Machine-learning estimates, not calculations

ML-estimated HSE06 gives Mg on Ga's site next to interstitial vanadium (V, which isn't a vacancy) in β-Ga2O3 [C2/m] (remark: shallow levels aren't counted) a (+1/0) level relative to the valence band maximum of 3.62 eV.

ML-estimated HSE06 gives Mo replacing W next to Si replacing Se in 2H-WSe2 [P6_3/mmc, #194] (remark: shallow levels aren't counted) a (-1/-2) level relative to the valence band maximum of 1.21 eV.

surrogate HSE06 gives Si replacing Zr next to a Cr interstitial in monoclinic ZrO2 (remark: shallow levels aren't counted) a (0/-1) level relative to the valence band maximum of 4.54 eV.

ML-predicted HSE06 predicts that Ta replacing Al next to Y replacing Al in sapphire (Al2O3) (remark: shallow levels aren't counted) has a (+1/0) level relative to the valence band maximum of 5.69 eV.

surrogate HSE06 gives a Cu interstitial next to an O self-interstitial in low quartz (SiO2) (remark: shallow levels aren't counted) a (+1/0) level relative to the valence band maximum of 2.85 eV.

estimated HSE06 gives As on Y's site next to F on O's site in cubic Y2O3 [Ia-3] (remark: shallow levels aren't counted) a (+3/+1) level relative to the valence band maximum of 2.44 eV.

ML-HSE06 gives Ti replacing Zn next to Y replacing Zn in cubic ZnTe [F-43m, #216] (remark: shallow levels aren't counted) a (+1/0) level relative to the valence band maximum of 1.92 eV.

ML-predicted HSE06 gives S replacing O next to Sr replacing In in cubic In2O3 (remark: shallow levels aren't counted) a (+3/+1) level relative to the valence band maximum of 1.33 eV.

surrogate HSE06 gives Br replacing O next to Lu replacing Hf in m-HfO2 (remark: shallow levels aren't counted) a (+2/0) level relative to the valence band maximum of 1.08 eV.

estimated HSE06 gives C replacing N next to Nb replacing B in h-BN [P6_3/mmc, #194] (remark: shallow levels aren't counted) a (+1/0) level relative to the valence band maximum of 3.13 eV.

ML-HSE06 gives Li replacing Zn next to W replacing Zn in monoclinic InGaZnO4 [P2/m, #10] (an ordered alloy) (remark: shallow levels aren't counted) a (+3/+2) level relative to the valence band maximum of 1.9 eV.

ML-predicted HSE06 gives substitutional In next to substitutional Zn in diamond cubic Si [Fd-3m, #227] (remark: shallow levels aren't counted) a (+1/0) level relative to the valence band maximum of 0.01 eV.

ML-HSE06 gives Re replacing Ga next to an As self-interstitial in zinc-blende GaAs (remark: shallow levels aren't counted) a (+2/+1) level relative to the valence band maximum of 0.04 eV.

estimated HSE06 predicts that Mn replacing Ga next to Y replacing Ga in wurtzite GaN [P6_3mc, #186] (remark: shallow levels aren't counted) has a (+1/0) level relative to the valence band maximum of 0.88 eV.

ML-estimated HSE06 gives C replacing Zr next to Sr replacing Zr in monoclinic HfZrO4 [Pc, #7] (an ordered alloy) (remark: shallow levels aren't counted) a (+1/0) level relative to the valence band maximum of 0.78 eV.

ML-HSE06 predicts that Re replacing Sc next to a Be interstitial in cubic Sc2O3 (remark: shallow levels aren't counted) has a (0/-1) level relative to the valence band maximum of 4.88 eV.